Estimates, from a fitted model

For each compound: ML-estimated band gap [electronvolts]; ML-estimated temperature of fusion [K]; ML-estimated volume per atom V₀ [Å³]; ML-estimated formation enthalpy [eV atom⁻¹]
cesium molybdenum chromium sulfide CsMo0.18Cr1.82S6 | 1.21 1118 24 -0.8
InAg3SnSe5 | 0.90 1010 26 -0.36
sodium neodymium indium oxide NaNdIn4O8 | 3.56 1920 13.0 -2.2
Ba6Ga2Sn0.8Ge0.2Se11 | 1.99 1412 30 -1.7
tetragonal cadmium magnesium tin arsenide Cd0.99Mg0.01SnAs2 (#122) | 0.27 939 28 -0.15
K2TeMo2O10 | 3.09 1037 15.7 -1.9
MgBa3AsPb2F13 | 4.54 1060 16.1 -3.2
Al0.6Ga0.4As0.56Sb0.44 | 1.45 1246 25 -0.39
CsPbI0.6Br2.4 | 2.28 800 40 -1.3
gallium chromium selenide Ga0.6Cr1.44Se3 | 0.90 1344 21 -0.74
ytterbium holmium neodymium selenide Yb0.9Ho0.1NdSe3 | 1.33 1739 26 -2.1
CsHo0.98Y0.02SiS4 (P212121) | 3.62 1420 27 -1.7
potassium erbium selenide KEr3Se5 | 2.03 1758 28 -2.0
AgY5O8 | 4.30 2179 14.1 -3.5
Ag2Al2SnSe5.95Te0.05 | 1.78 1080 25 -0.63
CuGaS1.4Se0.6 | 2.21 1391 19.6 -0.69